film of CuCl(110) (F-43m) on NaScO2(10-14) (R-3m)
functional: ML-r2SCAN+rVV10 with HSE06 band edges
VBM of CuCl relative to NaScO2: 1.52 eV

PtTe/monolayer SnO junction
functional: ML-r2SCAN+rVV10 with HSE06 band edges
remark: this method failed a lab check
Schottky barrier Φ_n: 2.38 eV

ScInSe2 (R3m), vanadium substituting for Sc
functional: ML-HSE06 hybrid DFT
remark: further charges may be stable
acceptor level (0/-) above E_v: 0.09 eV

RbZn4As3 (P4/mmm)
functional: ML-r2SCAN meta-GGA
estimated VBM–CBM gap: 0.29 eV

MgSnAs2 (P3221)
functional: ML-r2SCAN meta-GGA
high-frequency relative permittivity: 11.5

TcCrSi3 (P-4c2)
functional: ML-r2SCAN meta-GGA
mean κ_lat at 300 K with no phonon–isotope scattering (r2SCAN phonon BTE): 7.9 W/m·K

a-Al-Si-O-N (cation ratio Al:Si = 53:47, N/(N+O) = 0.11)
functional: ML-r2SCAN with HSE06's shift
remark: a learned potential made the glass; this method failed a lab check
estimated optical band gap E_g from the Tauc plot: 5.85 eV

RbLiReCl6 (P-31c)
functional: ML-r2SCAN+rVV10
hole effective mass m_h*: 11.8 m_0

RuOsS4 (011) (P21/c), from the bulk band edges
functional: ML-r2SCAN+rVV10
valence band maximum below the vacuum level: 5.30 eV

F-43m LiZnN(110) on P4/nmm BaZrN2(001)
functional: ML-r2SCAN+rVV10 with HSE06 band edges
VBM of LiZnN relative to BaZrN2: 0.53 eV

Ca9Cd9BiTe2Au7 (P1)
functional: ML-r2SCAN meta-GGA
estimated VBM–CBM gap: 0.00 eV

Ga(010) on wolframite-type InTaO4(−111)
functional: ML-r2SCAN+rVV10
remark: this method failed a lab check
ideal work of separation: 1.06 J/m^2

Mg2Ti10CN5 (R-3m)
functional: ML-r2SCAN meta-GGA
estimated VBM–CBM gap: 0.00 eV

Ag3NbSe2S2 (Cmm2), Br substituting for Se
functional: ML-r2SCAN+rVV10 with HSE06 band edges
remark: further charges may be stable
donor level (+/0) above E_v: 1.17 eV

Zn0.5625Cd0.4375Se/AlAs on Zn0.625Cd0.375Se(001)
functional: ML-HSE06+SOC
remark: this method failed a lab check
VBM of Zn0.5625Cd0.4375Se relative to AlAs: -0.49 eV

Sc-doped hcp-Co at 650 K
functional: ML-r2SCAN meta-GGA
Gibbs free energy of grain boundary segregation: -0.70 eV